Machine-learning estimates (not simulated directly)

ML-r2SCAN meta-GGA run on La2RuPd (Amm2) finished: L* (CIELAB colour) = 79.8
ML-r2SCAN meta-GGA run on BaPbTeO6 (P312) finished: predicted SOC-corrected band gap = 2.34 eV
ML-r2SCAN meta-GGA run on Y2Ir3CuP4 (P-4m2) finished: DOS at the Fermi level = 0.368 per eV per atom
ML-r2SCAN+rVV10 run on Rb2Pa2S5 (Cmce) finished: electronic density of states N(EF) with SO coupling = 0.326 per eV per atom
ML-r2SCAN meta-GGA run on BaMg3Pd (P2_1/m) finished: interband ε2 at 1.5 eV = 19.3
ML-r2SCAN+rVV10 run on Rb2KYS4 (P2/m) finished: A^U = 0.78
ML-r2SCAN+U shifted to the HSE06 gap run on NdTi2O5 (Pbam) (remark: 4f levels left out) finished: predicted absorption onset relative to the band gap = 0.149 eV
ML-r2SCAN meta-GGA run on Nb5MnSb2 (P-4m2) finished: bulk modulus −V(∂P/∂V) = 159 GPa
ML-r2SCAN+rVV10 run on C2H8ClNSe (P2_1/c) finished: splitting of the top two valence bands = 0.001 eV
ML-r2SCAN+rVV10 run on Li(110)–Ca-ended orthorhombic perovskite-type CaSnO3(010) interface finished: interfacial distance = 2.14 angstrom
ML-r2SCAN meta-GGA run on orthorhombic inverse perovskite Sr3SiO finished: Debye temperature θD from the average phonon frequency = 317 K
ML-HSE06 hybrid DFT run on Sc4ZnGe2O11 (P2/c) finished: sub-gap reflectivity R = 0.102